Properties predicted by machine learning for possibly hypothetical materials:

When amorphous Te0.63Ge0.22Sb0.15 is calculated with ML-r²SCAN+D3 (remark: a learned potential made the glass), the formation energy is 0.0 eV/atom.
When the interface between YGa6 and gallium nitride (000-1) is calculated with ML-r²SCAN with HSE06 band edges (remark: this method failed a lab check), the electron barrier is 0.7 eV.
When neutral V_W in WMoRh4 (space group C2/m) (tungsten-rich environment) is calculated with ML-r²SCAN, the defect formation energy is 2.7 eV.
We ran ML-r²SCAN on a HfV2MoO10(110) slab (space group Pmn21) and found that its ionization energy is 8.5 eV.
We ran ML-r²SCAN on Zn11BeTi24O60 (space group Imm2) and found that its static permittivity is 28.
When Pd8GeTe2 (space group C2/m) is calculated with ML-r²SCAN, the estimated band gap is 0.0 eV.
When a (121) slab of PbS2 (lead(IV) sulfide) (space group Pbcn) is calculated with ML-r²SCAN+rVV10, the ionization energy is 4.8 eV.
When Zn5In2Ag2GeS11 (space group R3) is calculated with ML-r²SCAN, the estimated band gap is 1.6 eV.